Estimates for ideal, clean interfaces

We ran surrogate r²SCAN+rVV10 on Mg (0001) grown on ScNbO4 (010) (remark: this method failed a lab check: work of separation) and found that its work of separation (WoS) is 0.74 J/m².

We ran surrogate r²SCAN+rVV10 on Fm-3m Xe(110) on P2/c GdTaO4(010) and found that its work of separation (WoS) is 0.15 J/m².

When YB12 (111) grown on cubic C (111) is calculated with surrogate r²SCAN+rVV10 (remark: this method failed a lab check: work of separation), the work of separation (WoS) is 6.69 J/m².

We ran surrogate r²SCAN+rVV10 on BaAg2 (011) grown on LiZnP (110) (remark: this method failed a lab check: work of separation) and found that its work of separation (WoS) is 0.97 J/m².

When Pd3S (111) grown on Sm2O2Te (103) is calculated with surrogate r²SCAN+rVV10 (remark: this method failed a lab check: work of separation), the work of separation (WoS) is 1.54 J/m².

We ran surrogate r²SCAN+rVV10 on SrTl (100) grown on Cr2AlC (0001) and found that its work of separation (WoS) is 2.65 J/m².

We ran surrogate r²SCAN+rVV10 on YSe (100) grown on KMgH3 (110) (remark: this method failed a lab check: work of separation) and found that its work of separation (WoS) is 0.94 J/m².

We ran surrogate r²SCAN+rVV10 on tetragonal ZrO2 (101) grown on LiO (0001) and found that its work of separation (WoS) is 0.74 J/m².